Neural-network predictions for real and hypothetical materials.

Task: estimate the ML-HSE06+SOC result for AlAs0.0625Sb0.9375/In0.25Al0.75As, strained to InP (001) (remark: this method failed a lab check).
Answer: electron barrier from the first layer into the second -0.10 eV

Task: estimate the ML-r²SCAN+rVV10 result for amorphous Y53B29Al18 oxynitride with 43% N (remark: a learned potential made the glass).
Answer: Young's modulus 108 GPa